formula	symmetry	system	theory	remark	result
interface of Al0.75Ga0.25As with Al0.5625Ga0.4375As0.8125P0.1875, (001) orientation, at the in-plane lattice constant of Ge	-	-	ML-HSE06+SOC	this method failed a lab check	band offset CBM(Al0.5625Ga0.4375As0.8125P0.1875) − CBM(Al0.75Ga0.25As) -0.02 eV
Rb2BiWS5 (101)	#62	from the bulk band edges	ML-HSE06	-	IP 4.65 eV